Estimated by a model fitted to DFT

When YbHg (110) on a hexagonal GaN (112̄0) substrate is calculated with ML-estimated r²SCAN+rVV10 (remark: this method failed a lab check: work of separation), the work of separation is 1.6 J/m².

We ran ML-estimated r²SCAN+rVV10 on I4/mmm NbGa3(101) on I4/mmm Sr4P2O(001) (remark: this method failed a lab check: work of separation) and found that its work of separation is 1.5 J/m².

When Ti₅Al₂C₃ (0001) on a K₃Bi (101̄0) substrate is calculated with ML-estimated r²SCAN+rVV10 (remark: this method failed a lab check: work of separation), the work of separation is 1 J/m².

When ZrSe₃ (001) on a LiCoO₂ (101̄4) substrate is calculated with ML-estimated r²SCAN+rVV10, the work of separation is 0.6 J/m².

We ran ML-estimated r²SCAN+rVV10 on R-3c Ti2O3(11-20) on Fm-3m TiC(100) and found that its work of separation is 2.6 J/m².

When Dy (101̄0) on a Hf₅Te₄ (110) substrate is calculated with ML-estimated r²SCAN+rVV10, the work of separation is 1.7 J/m².

When Pb (100) on a SrMg₂N₂ (101̄1) substrate is calculated with ML-estimated r²SCAN+rVV10 (remark: this method failed a lab check: work of separation), the work of separation is 0.7 J/m².

When Er (0001) on a Pt₂Te₃ (0001) substrate is calculated with ML-estimated r²SCAN+rVV10, the work of separation is 2.3 J/m².

We ran ML-estimated r²SCAN+rVV10 on P-3m1 Er2O2Se(0001) on Pnma MoO3(100) and found that its work of separation is 0.5 J/m².

When P4/mmm MnIr(110) on Pnnm Ti2Se(010) is calculated with ML-estimated r²SCAN+rVV10, the work of separation is 4 J/m².

When Pm-3m PaIr3(111) on Fm-3m Ir(111) is calculated with ML-estimated r²SCAN+rVV10, the work of separation is 4.6 J/m².

We ran ML-estimated r²SCAN+rVV10 on R-3m PdCoO2(01-12) on I4/mmm MoSi2(001) and found that its work of separation is 2.9 J/m².